Machine-learning estimates for possibly hypothetical materials (not simulated directly).

ML-r²SCAN run on Hg₃SeS₂ (111) in Fdd2 finished: surface energy γ = 0.22 J m⁻²
ML-r2SCAN+rVV10 run on Ni (001)/Si-terminated caesium chloride-type RuSi (111) interface (remark: this method failed a lab check) finished: work of interfacial separation per unit area = 3.95 J m⁻²
ML-r2SCAN with HSE06 band edges run on Ti2AlN on diamond(111) (remark: this method failed a lab check) finished: Φ_Bn = 4.24 eV
an ML model of a dielectric-dependent hybrid + SOC run on BaTiO₃/La₀.₅Y₀.₅ScO₃ heterojunction, strained to SrZr₀.₅Hf₀.₅O₃ (001) (remark: this method failed a lab check) finished: conduction band step from BaTiO₃ to La₀.₅Y₀.₅ScO₃ = 2.73 eV
ML-r²SCAN run on Hf₅Fe₄Zn in P4/mmm, Hf and Zn on each other's sites, charge: 0 finished: energy cost of swapping two nearby atoms = 1.43 eV
ML-r2SCAN+rVV10 with HSE06 band edges run on tetragonal MgSb₂O₆ (001) on top of cubic InP (100) finished: valence band step from InP to MgSb₂O₆ = -2.07 eV
ML-r²SCAN run on interface between Ti₂AlC and AlGaAs₂ (110) finished: interface energy E_int = 0.25 J m⁻²
ML-r2SCAN+rVV10 run on TiFeOsSi in F4̄3m finished: estimated VBM–CBM gap = 0.58 eV
ML-r2SCAN with HSE06 band edges run on interface between MoN and H-terminated diamond (111) (remark: this method failed a lab check) finished: Φ_Bn = 4.70 eV
ML-r2SCAN+rVV10 run on La₀.₆₃Y₀.₂₉Ti₀.₀₈O₁.₀₈₂N₀.₃₀₅ glass (remark: a learned potential made the glass) finished: E-modulus = 81 GPa
ML-r2SCAN with HSE06's shift run on Hf₀.₆₃Y₀.₃₃Si₀.₀₄O₁.₂₈₉N₀.₃₆₄ glass (remark: a learned potential made the glass; this method failed a lab check) finished: estimated Tauc gap = 3.91 eV
ML-r2SCAN on a learned potential's paths run on BaIn₂Sn₂ in P4/nmm, migration of the Sn vacancy, path: the easiest finished: activation barrier for hopping = 0.52 eV
ML-r²SCAN run on Ge₂Te in Cmcm finished: estimated VBM–CBM gap = 0.00 eV
ML-r²SCAN run on MgGa₂SiO₆ in P2₁/c, neutral O vacancy, in the oxygen-rich limit finished: defect formation energy = 4.99 eV
ML-r2SCAN+rVV10 with HSE06 band edges run on tetragonal BaHfN₂ (001) on top of monoclinic Y₂SiO₅ (201̄) finished: valence band step from Y₂SiO₅ to BaHfN₂ = 3.28 eV
ML-r²SCAN run on Gd₂Po₄O₁₁ in C2/c finished: hole mass = 2.86 m0
ML-r²SCAN run on Ca₂Au₃As (010) in Fmmm finished: electron work function = 3.89 eV
ML-r²SCAN run on LaY₂GaO₆ in Ibca finished: estimated VBM–CBM gap = 3.54 eV
ML-r2SCAN+rVV10 run on Cu₃Au (111)/BN (110) (zinc blende type) interface (remark: this method failed a lab check) finished: work of interfacial separation per unit area = 0.97 J m⁻²
ML-r2SCAN with HSE06's shift run on Si₀.₇₂Ba₀.₁₈Al₀.₁O₀.₃₇₉N₀.₉₂₇ glass (remark: a learned potential made the glass; this method failed a lab check) finished: estimated Tauc gap = 4.33 eV
ML-r2SCAN+rVV10 run on Sr₃Hf₂S₇ in I4/mmm finished: hole mass = 1.19 m0
ML-HSE06 run on LaAlOSe₂ (110) in Pca2₁, from the bulk band edges finished: ionization energy = 6.00 eV
ML-r²SCAN run on interface between crystalline W₃ScN₄ and Al₂O₃, with 4.5 O/nm² at the interface (remark: a learned potential made the glass) finished: unrelaxed W_sep = 3.76 J m⁻²
an ML model of the study of adsorption in HSE06 (starting from r2SCAN's structures) run on Ba₆La₅ (011) in Immm finished: HSE06 adsorption energy of CO = -2.25 eV